Estimated by a model fitted to DFT

Hf0.5Zr0.5O2 in hafnia's polar orthorhombic form, with Hf and Zr in alternate (001) planes, nearest-neighbor pair of a Si atom occupying a Zr site and La substituting for Zr / ML-predicted HSE06 (remark: shallow levels aren't counted) / 0/-1 level relative to the VBM: 1.1 eV
α-Al2O3, complex of Hf occupying one Al site and Nb at a site normally held by Al at nearest-neighbour separation / surrogate HSE06 (remark: shallow levels aren't counted) / E(+3/+2) − E_VBM: 3.21 eV
wurtzite GaN (P63mc), nearest-neighbour configuration of As on the N sublattice and one Nb atom in place of a host Ga atom / ML-predicted HSE06 (remark: shallow levels aren't counted) / ε(+1/0) referenced to the valence band edge: 2.59 eV
zinc-blende InP (F-43m), one W atom in place of a host In atom with the Ga_P substitutional defect as its nearest neighbour / ML-predicted HSE06 (remark: shallow levels aren't counted) / transition level above valence band (+1/0): 1 eV
silicon, H interstitial directly beside a single Co interstitial / ML-estimated HSE06 (remark: shallow levels aren't counted) / ε(+2/0) − E_V: 0.06 eV
MgO (Fm-3m), Mn atom occupying a Mg site paired with a Li_i interstitial / ML-estimated HSE06 (remark: shallow levels aren't counted) / +3/+2 level relative to the VBM: 1.08 eV
C (Fd-3m), interstitial Cr next to interstitial F / surrogate HSE06 (remark: shallow levels aren't counted) / transition level for 0/-1 relative to the VBM: 4.94 eV
fluorite CeO2, nearest-neighbour configuration of a single N atom replacing O and the Ba-on-Ce substitution / ML-estimated HSE06 (remark: shallow levels aren't counted) / 0/-1 thermodynamic level (from VBM): 2.07 eV
wurtzite ZnO, Zn_i defect adjacent to Mo on the Zn sublattice / estimated HSE06 (remark: shallow levels aren't counted) / (+4/+3) level measured from the valence band maximum: 0.87 eV
rhombohedral LaAlO3, complex of fluorine in place of one oxygen atom and sulfur on the oxygen site / ML-HSE06 (remark: shallow levels aren't counted) / transition level above valence band (+7/+5): 0.42 eV
bulk hexagonal BN, complex of an As_B substitution and C on the N site / ML-HSE06 (remark: shallow levels aren't counted) / ε(0/-1) above the valence band maximum: 4.14 eV
β-Ga2O3, Al on the Ga site paired with an extra, interstitial F atom / ML-HSE06 (remark: shallow levels aren't counted) / transition level above valence band (+1/0): 0.58 eV
4H-SiC (P63mc), nearest-neighbor pair of a Co interstitial and As replacing a C atom / ML-estimated HSE06 (remark: shallow levels aren't counted) / +1/0 ionization level above the VBM: 2.51 eV
zinc-blende SiGe, Ga_Si-C_i pair, an ordered alloy / surrogate HSE06 (remark: shallow levels aren't counted) / +1/0 thermodynamic level (from VBM): 0 eV
wurtzite BeO (P63mc), 1NN complex of substitutional Ca on the Be site with an extra F atom between lattice sites / ML-estimated HSE06 (remark: shallow levels aren't counted) / E(+1/0) − E_VBM: 1.37 eV
rutile SnO2 (P42/mnm), Sb on Sn's site next to interstitial vanadium (V, which isn't a vacancy) / ML-predicted hybrid DFT (HSE06) (remark: shallow levels aren't counted) / transition level above valence band (+1/0): 2.82 eV
rutile TiO2 (P42/mnm), C atom at an interstitial site next to a Mn_i interstitial / surrogate HSE06 (remark: shallow levels aren't counted) / transition level above valence band (+7/+6): 1.41 eV
alpha-CaF2, C-on-F substitution and a single N atom replacing F side by side / estimated HSE06 (remark: shallow levels aren't counted) / transition level above valence band (+4/+3): 2.93 eV
zinc-blende GaAs, 1NN complex of an interstitial Ni atom with the Fe-on-Ga substitution / ML-estimated HSE06 (remark: shallow levels aren't counted) / ε(+1/0) − E_V: 0.42 eV
monoclinic ZrO2 (P21/c), Be_Zr-W_Zr complex / estimated HSE06 (remark: shallow levels aren't counted) / ε(-1/-2) referenced to the valence band edge: 4.02 eV
HfO2 (Pca21), Mn_Hf-P_Hf complex / ML-HSE06 (remark: shallow levels aren't counted) / -3/-4 charge-state transition energy above the VBM: 4.87 eV
Si2N2O (Cmc21), interstitial hydrogen beside substitutional gallium on the silicon sublattice / estimated HSE06 (remark: shallow levels aren't counted) / transition level above valence band (0/-2): 4.77 eV
zinc-blende GaSb, F on Sb's site next to Ge on Ga's site / estimated HSE06 (remark: shallow levels aren't counted) / thermodynamic +1/-1 level above the valence band: 0.42 eV
β-Si3N4 (P63/m), Sn_Si-V_Si complex / surrogate HSE06 (remark: shallow levels aren't counted) / ε(-2/-3) referenced to the valence band edge: 3.24 eV